| compound | space group | method | mean electron mass [electron masses] |
|---|---|---|---|
| B13H22O2 | P21, No. 4 | ML-r2SCAN+rVV10 | 7 |